# Surrogate-model predictions for real and hypothetical materials (not first-principles results)

formula  symmetry  functional  remark  result
Na3Cd4  Immm  ML-r2SCAN meta-GGA  -  bulk modulus 23.9 GPa
Re3Ru on amorphous HfO2  -  ML-r2SCAN meta-GGA  a learned potential made the glass; this method failed a lab check  effective work function 4.18 eV